ML-r²SCAN gives orthorhombic Y2IrAgGa4 (space group Amm2, no. 38) an elastic constant (C33) of 180 GPa.